According to ML-r2SCAN with HSE06 band edges, the N-terminated diamond(001)/PdSn$_{3}$ interface (remark: this method failed a lab check) has an electron injection barrier of 3.32 eV. According to ML-HSE06 on a learned potential's paths, Va$_{S}$ migration in manganese thiogallate (space group Pm) (ion charge: 2, path: the easiest) has a diffusion energy barrier of 0.97 eV. At the ML-r2SCAN with HSE06 band edges level, N on O's site in B6O (space group R-3m) (in the growth that favours it most) (remark: further charges may be stable) shows a defect formation energy at mid-gap of 0.24 eV. At the ML-DFT-r2SCAN level, Ba$_{4}$GaSb (space group Pnma) shows a Drude plasma frequency of 0.61 eV. At the ML-DFT-r2SCAN level, La in Rh at 800 K shows a ΔG$_{seg}$ at grain boundaries of -1.79 eV. At the ML-DFT-r2SCAN level, a film of crystalline Ti$_{3}$ZrN$_{4}$ on a-ZrO$_{2}$, with 2 interfacial O atoms per nm² (remark: a learned potential made the glass; this method failed a lab check) shows an effective work function of 3.92 eV. According to ML-r2SCAN+rVV10 with HSE06 band edges, P4/nmm ZrSiS(001) on Pna21 MgGeN2(100) (remark: this method failed a lab check) has an electron injection barrier of 1.80 eV. According to ML-DFT-HSE06, ordered Mg$_{2.5}$Zn$_{0.5}$P$_{2}$ (space group R3m) has a predicted VBM–CBM gap of 1.62 eV. According to ML-DFT-r2SCAN, the (Cu_W + W_Cu) defect complex in Cu$_{4}$O$_{5}$W (space group P$\bar{4}$2m) (charge: 0) has an E$_{f}$ (close antisite pair) of 2.94 eV. At the ML-DFT-r2SCAN level, erbium dihydride on Ga<sub>2</sub>AsSb(001) shows an interfacial energy σ of -0.05 J/m². According to ML-DFT-r2SCAN, AgAlMgZn (space group F$\bar{4}$3m) has a predicted VBM–CBM gap of 0.00 eV. According to ML-DFT-HSE06, AsIn$_{7}$PRb$_{7}$Se$_{17}$ (space group P$\bar{4}$m2) has a predicted VBM–CBM gap of 2.03 eV.